Surrogate-model predictions.

We ran ML-r2SCAN on largely disordered Sr3Al on amorphous ZrO2 with 4.5 O/nm² between them (remark: a learned potential made the glass) and found that its unrelaxed work of separation is 3.4 J/m2.
When MoTeO6 [R-3] is calculated with ML-HSE06, the electronic dielectric constant is 5.7.
When a Ni₂Si/F-terminated diamond (111) Schottky junction is calculated with ML-r2SCAN, the interface energy is -3.6 J/m2.
When RbFeIrO6 [C2] is calculated with ML-r2SCAN+U and PBEsol+U, the electronic dielectric constant is 9.
We ran ML-r2SCAN+U on Ca4Cu3O7 [I-43m] and found that its modulus of elasticity in shear is 64 GPa.
We ran ML-HSE06 on NaTi2Sn2POF18 [P-1] and found that its estimated VBM–CBM gap is 4.7 eV.
We ran ML-r2SCAN+rVV10 on a (100) slab of orthorhombic PbVO₃Br [Pnma] (from the bulk band edges) and found that its ionization potential is 6.7 eV.
We ran an ML model of a dielectric-dependent hybrid + spin-orbit coupling on the La₀.₅Bi₀.₅LuO₃/SrZr₀.₇₅Hf₀.₂₅O₃ heterojunction, strained to BaSnO₃ (001) (remark: this method failed a lab check) and found that its electron barrier from La₀.₅Bi₀.₅LuO₃ into SrZr₀.₇₅Hf₀.₂₅O₃ is 0.7 eV.
We ran ML-r2SCAN+rVV10 on Fm-3m CaF2(111) on Ibam SiS2(110) (remark: this method failed a lab check) and found that its W_sep is 0.2 J/m2.
We ran ML-r2SCAN on largely disordered Au₃Lu deposited on a-HfO₂, with 2 interfacial O atoms per nm² (remark: a learned potential made the glass; this method failed a lab check) and found that its EWF is 4.3 eV.
When the (11-20) surface of Mg2SnI6 [P63] (from the bulk band edges) is calculated with ML-r2SCAN+U+rVV10, the ionization potential is 6.1 eV.
We ran ML-PBEsol+U on monoclinic MgZrF₆·5H₂O [C2] and found that its electronic dielectric constant is 2.3.
We ran ML-HSE06 on rhombohedral Rb₂Pt(IO₃)₆ [R3̄] and found that its estimated VBM–CBM gap is 3.9 eV.
We ran ML-r2SCAN on monoclinic Ca₄W₃CO₁₂ [P2₁/c] and found that its optical dielectric constant calculated with r2SCAN is 5.2.
When hydrogen in an interstitial position in tetragonal AgZn₂GaO₄ [I4̄2m] is calculated with ML-r2SCAN with HSE06 band edges (remark: further charges may be stable), the (1+/0) level relative to the valence band maximum is 1.6 eV.
We ran ML-r2SCAN on a (1̄11) slab of triclinic Ca₂Y₇CuBi₈Sb [P1] and found that its work function φ is 4.1 eV.
We ran ML-HSE06 + spin-orbit coupling on the Ge₀.₈₇₅Sn₀.₁₂₅/Al₀.₃₇₅Ga₀.₆₂₅As₀.₄₃₇₅Sb₀.₅₆₂₅ heterojunction, strained to Ge (001) (remark: this method failed a lab check) and found that its hole barrier from Ge₀.₈₇₅Sn₀.₁₂₅ into Al₀.₃₇₅Ga₀.₆₂₅As₀.₄₃₇₅Sb₀.₅₆₂₅ is 0.3 eV.
We ran ML-r2SCAN on a-Si-Al-Zr-B-O-N (cation ratio Si:Al:Zr:B = 59:25:10:6, N/(N+O) = 0.45) (remark: a learned potential made the glass) and found that its static dielectric constant ε_0 is 8.
When amorphous Mg58As42 oxynitride with 22% N is calculated with an ML model of a learned potential, the mass density ρ_m is 3.6 g/cm^3.
When ZnS0.0625Se0.9375/In0.0625Ga0.9375P on GaAs(110) is calculated with ML-HSE06 + spin-orbit coupling (remark: this method failed a lab check), the hole barrier from ZnS₀.₀₆₂₅Se₀.₉₃₇₅ into In₀.₀₆₂₅Ga₀.₉₃₇₅P is -0.6 eV.
When neodymium on the calcium site in hexagonal CaAgSb [P6₃mc] is calculated with ML-r2SCAN+rVV10 with HSE06 band edges (remark: further charges may be stable; 4f levels left out), the (1+/0) level relative to the valence band maximum is 0.3 eV.
When a LaNi₃/BP (001) Schottky junction is calculated with ML-r2SCAN with HSE06 band edges (remark: this method failed a lab check), the n-type SBH is 1.0 eV.
When monoclinic Ba₂RuO₄ [P2₁/c] is calculated with ML-r2SCAN, quasi-harmonic to first order, the mean linear thermal expansion coefficient at 300 K from r2SCAN is 10 ×10⁻⁶ K⁻¹.
We ran ML-r2SCAN on rhombohedral Cs₂Pd(BrO₃)₆ [R3̄] and found that its average electron effective mass is 20 mₑ.